# Predictions of a model fitted to DFT for real and hypothetical materials

ML-HSE06 hybrid DFT run on VNpBr6 (C2/c) finished: estimated energy gap = 2.29 eV
ML-HSE06 hybrid DFT run on tetragonal Ba4Mn2ScCeO10F (I4_1md) finished: estimated energy gap = 2.38 eV
ML-G0W0 with spin-orbit coupling run on orthorhombic ScGaAs2 (Pmc2_1) finished: estimated energy gap = 1.44 eV
ML-HSE06 hybrid DFT run on orthorhombic K6ZnBi5 (Pmmn) finished: estimated energy gap = 0.00 eV
ML-HSE06 hybrid DFT run on Sb2S5 (P321) finished: estimated energy gap = 2.12 eV
ML-GW (G0W0@r2SCAN) run on orthorhombic PbTiS3 (Pnma) finished: estimated energy gap = 1.15 eV
ML-HSE06 hybrid DFT run on K3CsSiO4 (P21/c) finished: estimated energy gap = 4.72 eV
ML-HSE06 hybrid DFT run on rhombohedral Cr3V(GaO3)3 (R-3) finished: estimated energy gap = 2.99 eV
an ML model of an optimally tuned hybrid with spin-orbit coupling run on orthorhombic Sr2ZrGeS5 (P2_12_12_1) finished: estimated energy gap = 1.94 eV
ML-HSE06 hybrid DFT run on triclinic Zn2PtO4 (P1) finished: estimated energy gap = 2.75 eV
ML-HSE06 hybrid DFT run on tetragonal Y2HfO (I-42d) finished: estimated energy gap = 0.00 eV
ML-HSE06 hybrid DFT run on trigonal Ti3CrC2S4 (P-3m1) finished: estimated energy gap = 0.00 eV
ML-HSE06 hybrid DFT run on orthorhombic Gd3NS3 (Pnma) finished: estimated energy gap = 2.18 eV
ML-G0W0 with spin-orbit coupling run on orthorhombic La4Nd3Gd9S24 (Cmme) (remark: 4f levels left out) finished: estimated energy gap = 2.29 eV
ML-HSE06 hybrid DFT run on orthorhombic Cs2RbMo2C2O11 (Cmce) finished: estimated energy gap = 2.01 eV
ML-HSE06 hybrid DFT run on Li2BaSiO4 (Pca21) finished: estimated energy gap = 6.46 eV